Within ML-r²SCAN, amorphous hafnium zirconium aluminum yttrium oxide (Zr/(Hf+Zr+Al+Y) = 0.34, Al/(Hf+Zr+Al+Y) = 0.26, Y/(Hf+Zr+Al+Y) = 0.05) (remark: a learned potential made the glass) is found to have a DC dielectric constant of 18.2.
Within ML-r²SCAN+rVV10, C3H10CdNO7P (Cc, #9) is found to have a predicted bandgap of 5.11 eV.
ordered K$_{0.5}$Na$_{0.5}$In$_{2}$AgS$_{4}$ (No. 10) was studied in ML-r²SCAN+rVV10, where its m$_{e}$* equals 0.264 m_0.
The (101) facet of MgPd$_{2}$ZnGa (No. 11) was studied in ML-r²SCAN, where its γ$_{surf}$ equals 1.12 J m-2.
Within ML-r²SCAN, CaZr2CH2 (P4/nmm) is found to have a bulk modulus B of 89 GPa.
Fm-3m Cu(100) on I-42d CdGeAs2(100) was studied in ML-r²SCAN+rVV10 with HSE06 band edges (remark: this method failed a lab check), where its electron injection barrier equals 0.18 eV.
Within ML-r²SCAN, the (001) surface of Zr4ON4 (Pmmm) is found to have a γ$_{surf}$ of 1.25 J m-2.
ZrTaBe$_{4}$ (No. 12) was studied in ML-r²SCAN+rVV10, where its E$_{form}$ equals -0.14 eV/atom.
AlGaN$_{2}$ (10$\bar{1}$0) with an Y$_{3}$Si$_{5}$ overlayer was studied in ML-r²SCAN, where its γ$_{int}$ equals 0.44 J m-2.
Within ML-HSE, BeSi$_{6}$GeC$_{6}$N$_{4}$ (No. 4) is found to have a predicted bandgap of 2.96 eV.
Within ML-r²SCAN+rVV10, a dilute La solute in elemental tin (Sn) (No. 12) is found to have a heat of solution ΔH$_{sol}$ from the pure element of -1.26 eV.
Within ML-r²SCAN+rVV10 with HSE06 band edges, Se-site Sb in Mg$_{3}$Se$_{2}$S (No. 9) (remark: further charges may be stable) is found to have a charge-state transition level (+/0) referenced to the VBM of 1.16 eV.
Within ML-r²SCAN, PbSc3O6 (R-3) (temperature: 300) is found to have a directionally averaged lattice thermal conductivity κ$_{l}$ at room temperature for a monoisotopic composition (Peierls–Boltzmann equation, r2SCAN) of 4.5 W/(m K).
amorphous Ge32As13Sb14Ti41 was studied in ML-r²SCAN with HSE06's shift (remark: a learned potential made the glass; this method failed a lab check), where its predicted Tauc gap energy E$_{T}$ equals 1.93 eV.
rhombohedral MgTiO$_{3}$ (0001) with a ZrSi2-type HfGe$_{2}$ (010) overlayer was studied in ML-r²SCAN+rVV10 with HSE06 band edges (remark: this method failed a lab check), where its electron injection barrier equals 0.56 eV.
Within ML-r²SCAN, RbBiW2O8 (C2/c) (remark: without LO-TO splitting) is found to have an ω$_{max}$(Γ) of 930 cm⁻¹.